Surrogate-model predictions

polar orthorhombic HfO2, W substituting for Hf immediately neighbouring one Se atom in place of a host O atom
functional: ML-HSE06
remark: shallow levels aren't counted
position of the -1/-2 level above the VBM: 4.97 eV